Task: estimate the ML-r²SCAN and r²SCAN+rVV10 result for RbCuTe (P4/nmm).
Answer: highest polar longitudinal frequency 155 cm-1

Q: What does ML-r²SCAN give for Ca3Hf4SeO10 (Ibam)?
A: The highest polar longitudinal frequency is 780 cm-1.

Q: What does ML-r²SCAN and r²SCAN+rVV10 give for Fr2Na2Sn3Se4S4 (C2/c)?
A: The highest polar longitudinal frequency is 375 cm-1.

Q: What does ML-r²SCAN and r²SCAN+rVV10 give for Fe$_3$HgSe$_4$ (Pmn2$_1$, No. 31)?
A: The highest polar longitudinal frequency is 273 cm-1.

Task: estimate the ML-r²SCAN+U+rVV10 and HSE06 result for K$_3$NaFeBr$_6$ (C2/c, No. 15).
Answer: highest polar longitudinal frequency 213 cm-1

Task: estimate the ML-r²SCAN result for SrLa$_2$O$_4$ (Cmcm, No. 63).
Answer: highest polar longitudinal frequency 556 cm-1

Q: What does ML-r²SCAN and r²SCAN+rVV10 give for AgMg$_2$InTe$_4$ (I$\bar{4}$2m, No. 121)?
A: The highest polar longitudinal frequency is 273 cm-1.

Q: What does ML-r²SCAN+rVV10 and r²SCAN give for AgMg$_2$BiS$_4$ (Cm, No. 8)?
A: The highest polar longitudinal frequency is 386 cm-1.

Task: estimate the ML-r²SCAN result for Mg$_4$ZnCd$_3$Te$_5$S$_3$ (R3m, No. 160).
Answer: highest polar longitudinal frequency 357 cm-1

Q: What does ML-r²SCAN+rVV10 and r²SCAN give for AgAl5Te8 (P1)?
A: The highest polar longitudinal frequency is 358 cm-1.

Task: estimate the ML-r²SCAN+U and r²SCAN+U+rVV10 result for Na$_2$PbMnBr$_6$ (R3, No. 146).
Answer: highest polar longitudinal frequency 209 cm-1

Task: estimate the ML-r²SCAN+rVV10 and r²SCAN result for SrCa$_4$S$_5$ (C2/m, No. 12).
Answer: highest polar longitudinal frequency 343 cm-1

Q: What does ML-r²SCAN give for Mg$_4$ZnS$_5$ (R3m, No. 160)?
A: The highest polar longitudinal frequency is 442 cm-1.

Task: estimate the ML-r²SCAN+U and HSE06 result for Li2CaF6 (P42/mnm).
Answer: highest polar longitudinal frequency 578 cm-1

Task: estimate the ML-r²SCAN result for C$_4$H$_{12}$O$_3$Si (P2$_1$/c, No. 14).
Answer: highest polar longitudinal frequency 3266 cm-1

Q: What does ML-r²SCAN+U and HSE06 give for scheelite YPO$_4$?
A: The highest polar longitudinal frequency is 1139 cm-1.